Estimates from a network trained on simulations for real and hypothetical materials (not first-principles results):

[ML-r2SCAN+rVV10] Tl2ScSbS4 in P2/m: effective mass (holes) = 0.321 m_0
[ML-r2SCAN] ordered Ge0.5Si0.5As in P3m1, No. 156: effective mass (holes) = 0.34 m_0
[ML-r2SCAN+rVV10] Cs2SeBr4Cl2 in I4/mmm: effective mass (holes) = 1.50 m_0
[ML-r2SCAN+rVV10] Rb3Pr3US8 in R-3m, No. 166: effective mass (holes) = 8.9 m_0
[ML-r2SCAN+rVV10] C2H2BBrF4 in P21, No. 4: effective mass (holes) = 7.2 m_0
[ML-r2SCAN] LiScTi2O6 in R3, No. 146: effective mass (holes) = 4.0 m_0
[ML-r2SCAN] LiAl4H13 in I422, No. 97: effective mass (holes) = 1.53 m_0
[ML-r2SCAN+rVV10] P22H13F in P21, No. 4: effective mass (holes) = 3.6 m_0